Surrogate-model predictions

We ran ML-predicted HSE06 on interstitial Na next to interstitial O in monoclinic HfO2 in P21/c and found that its pair binding energy (neutral pair from neutral constituents, energy cost of separating the pair) is 3.27 eV.
When O migration by the vacancy mechanism in SiC in P63mc (4H, on Si's site, paired with a vacancy of Si, charge +2) is calculated with ML-estimated HSE06, the migration barrier is 7.56 eV.
We ran ML-estimated HSE06 on the C-Co pair (C(Al)–Co(i)) in sapphire (Al2O3) and found that its pair binding energy ((C(Al)–Co(i))^{••} formed from C(Al)^{•} + Co(i)^{•}, energy cost of separating the pair) is 1.42 eV.